Machine-learning estimates, not calculations

Q: What does ML-predicted r2SCAN give for Zr in interstitial configuration [+2] in SiC (P63mc) (4H)?
A: The energy barrier for diffusion (excluding formation) is 2.36 eV.

Q: What does estimated HSE06 give for indium substituting for lanthanum paired with a scandium atom occupying a lanthanum site in rhombohedral LaAlO3?
A: The pair binding energy (In_La(+1) + Sc_La(+1) → In_La–Sc_La(+2)) is 0.11 eV.

Task: estimate the estimated r2SCAN result for interstitial K diffusion in Ge (Fd-3m) (diamond-cubic, charge +1).
Answer: migration energy 1.28 eV

Q: What does ML-estimated HSE06 give for a nearest-neighbor pair of Ge at a Si site and substitutional Be on the Si sublattice in beta-Si3N4?
A: The association energy for Be_Si(-1) + Ge_Si(0) → Be_Si–Ge_Si(-1) is 0.05 eV.